Machine-learning estimates, not calculations

At the ML-estimated r²SCAN+rVV10 level, Fm-3m VH2(111) on I4/mcm Ta2Si(211) shows an ideal work of separation of 3.2 J/m2.
According to ML-estimated r²SCAN+rVV10, V$_3$B$_2$(201) (P4/mbm)/Ca$_3$PN(110) (Pm-3m) (remark: this method failed a lab check: work of separation) has an ideal work of separation of 1.3 J/m2.